Estimated by a model fitted to DFT

We ran surrogate HSE06 on a pair made of Hf-site La and interstitial vanadium in ferroelectric orthorhombic hafnium(IV) oxide and found that its complex binding energy for ($\mathrm{La_{Hf}}$–$\mathrm{vanadium_{i}}$)$^{3-}$ formed from $\mathrm{La_{Hf}}^{-}$ + $\mathrm{vanadium_{i}}^{2-}$ (isolated defects minus complex) is 0.23 eV.